Approximate values: calculated results with some random noise added.

At the approximate r²SCAN level, the interface segregation energy E_seg with respect to bulk Si for Te replacing Ge or Si at the interface between Ge and the Si(001) substrate (1.69×10¹⁴ per cm²) is 0.05 eV.
The value we adopt for the approximate HSE migration barrier along [0 0 1] of diffusion of Hf-site Sn via Hf vacancies in polar orthorhombic hafnium oxide (q=-4) (remark: The r2SCAN search in the smaller supercell gave a path whose top lies 0.5 eV above this path's highest saddle in that same cell; The r2SCAN search in 96 sites also met a path whose top is at only about 2.2 eV) is about 2.67 eV.
For reference, the approximate r²SCAN (VASP, relaxed, spin orbit: False) Φ_Bn shift for an atom of indium inserted among 3 Ti and 7 Si neighbours in a void of the amorphous Ti0.50Si0.50 contact film on Si (sample no. 7, site no. 1) is -0.1 eV.
In the case of the junction between Ga0.4375In0.5625As and GaSb0.5625As0.4375 on GaAs0.4375Sb0.5625(110), the band offset VBM(In0.5625Ga0.4375As) − VBM(GaAs0.4375Sb0.5625) from approximate HSE06 with spin–orbit coupling is about -0.4 eV.
With exchange and correlation described by approximate HSE, the association energy (isolated defects minus complex) for neutral defects for a complex of N at the O position and Ga at the Sn position in alpha-tin monoxide is 0.72 eV.
In approximate HSE, the association energy (isolated defects minus complex) for E_F = E_v + E_g/2 associated with a complex of a Hf monovacancy and F at the O position in ordered Hf0.5Zr0.5O2 (Pc, an ordered alloy) (remark: F_O–v_Hf can rearrange into a lower defect; v_Hf can rearrange into a lower defect) is about 1.55 eV.
If you need the E_rel (substitutional, Si atomic layer 2, main interface site = 0) for Tl in place of Ge or Si at the interface of Ge on Si(111) (1.95×10¹⁴ per cm²), approximate r²SCAN gives 0.2 eV.
In the case of diffusion of Ti-site Zr via Ti vacancies in rutile titanium dioxide (q=-4), the max. E_TS over solute jumps from approximate HSE is 2.14 eV.
In approximate r²SCAN, the migration barrier along [0 0 1] associated with interstitial Zr (Zr_i) diffusion in polar orthorhombic hafnium oxide (q=+4) (remark: r2SCAN's barrier changed by +0.48 eV from the smaller supercell to the larger, so it may not be converged in the cell's size) is about 2.7 eV.
As for a complex of Cl in an interstitial position and substitutional Te in diamond cubic silicon (Fd-3m), the association energy (isolated defects minus complex) for neutral defects with approximate HSE comes out at 1.44 eV.
For nitrogen substituted for arsenic or phosphorus at the interface between In0.5Al0.5As and the InP(001) substrate (1.43×10¹⁴ per cm²), the approximate r²SCAN ΔE vs. main interface site (P site, InP atomic layer 4) is about 0.3 eV.
